ML-r2SCAN predicts that La<sub>12</sub>Ni<sub>5</sub>Sn (space group Immm) has an imaginary part of the dielectric constant due to interband transitions at 0.75 eV of 58.
ML-r2SCAN gives Y2V6In3PtO19 (space group P4mm) an imaginary part of the dielectric constant due to interband transitions at 0.75 eV of 4.0.
ML-r2SCAN gives CoNi<sub>4</sub>Ru (space group Cmmm) an imaginary part of the dielectric constant due to interband transitions at 0.75 eV of 76.
ML-r2SCAN+rVV10 gives Sr2In11Bi3As2 (space group Amm2) an imaginary part of the dielectric constant due to interband transitions at 0.75 eV of 63.
ML-r2SCAN predicts that Hf<sub>4</sub>FeNb (space group Pbcm) has an imaginary part of the dielectric constant due to interband transitions at 0.75 eV of 61.
ML-r2SCAN gives ScHf4Zr3N8 (space group R-3m) an imaginary part of the dielectric constant due to interband transitions at 0.75 eV of 17.
ML-r2SCAN gives C14 PuOs<sub>2</sub> an imaginary part of the dielectric constant due to interband transitions at 0.75 eV of 76.
ML-r2SCAN predicts that P<sub>3</sub>Mg<sub>7</sub>Sn<sub>4</sub> (space group C2/m) has an imaginary part of the dielectric constant due to interband transitions at 0.75 eV of 9.
ML-r2SCAN gives Ca2Au3Ge (space group Pmm2) an imaginary part of the dielectric constant due to interband transitions at 0.75 eV of 22.
ML-r2SCAN gives Sc3Os4Sn (space group Im-3m) an imaginary part of the dielectric constant due to interband transitions at 0.75 eV of 36.
ML-r2SCAN gives Ca<sub>3</sub>Ga<sub>5</sub>Rh<sub>8</sub>Au (space group Imm2) an imaginary part of the dielectric constant due to interband transitions at 0.75 eV of 52.
ML-r2SCAN gives Ho<sub>3</sub>In (space group Cmcm) an imaginary part of the dielectric constant due to interband transitions at 0.75 eV of 35.
ML-r2SCAN gives La<sub>6</sub>AgIn<sub>2</sub> (space group P-62m) an imaginary part of the dielectric constant due to interband transitions at 0.75 eV of 52.
ML-r2SCAN predicts that K<sub>2</sub>CaRh<sub>4</sub>As<sub>3</sub> (space group P-4m2) has an imaginary part of the dielectric constant due to interband transitions at 0.75 eV of 27.
ML-r2SCAN predicts that NiPt4 (space group R-3m) has an imaginary part of the dielectric constant due to interband transitions at 0.75 eV of 78.
ML-r2SCAN predicts that FeZn<sub>9</sub>P<sub>2</sub> (space group P4/mmm) has an imaginary part of the dielectric constant due to interband transitions at 0.75 eV of 42.